Estimated by a model fitted to DFT

Fm-3m InTe(111) on Cmc21 MoP2(111) | ML-r2SCAN+rVV10 | separation work 1.2 J/m²
film of Hf<sub>3</sub>Al<sub>3</sub>C<sub>5</sub>(0001) (P6<sub>3</sub>/mmc) on MgGeAs<sub>2</sub>(100) (I-42d) | ML-r2SCAN+rVV10 (remark: this method failed a lab check: work of separation) | separation work 2.1 J/m²
film of SrMg<sub>2</sub>As<sub>2</sub>(10-11) (P-3m1) on Hf<sub>2</sub>N<sub>2</sub>S(01-11) (P-3m1) | ML-r2SCAN+rVV10 | separation work 0.8 J/m²
film of CsAu(110) (Pm-3m) on SrMg<sub>2</sub>Bi<sub>2</sub>(0001) (P-3m1) | ML-r2SCAN+rVV10 | separation work 0.7 J/m²
film of Nb<sub>3</sub>Te(110) (Pm-3n) on Ni<sub>2</sub>Si(100) (Pnma) | ML-r2SCAN+rVV10 | separation work 4.9 J/m²
Cmcm YSi(010) on Fm-3m Fe3Al(110) | ML-r2SCAN+rVV10 | separation work 2.6 J/m²
film of SrPd<sub>2</sub>(111) (Fd-3m) on Pt(111) (Fm-3m) | ML-r2SCAN+rVV10 | separation work 3 J/m²
Fd-3m LiZn(100) on Fd-3m ZnGa2O4(100) | ML-r2SCAN+rVV10 (remark: this method failed a lab check: work of separation) | separation work 2.6 J/m²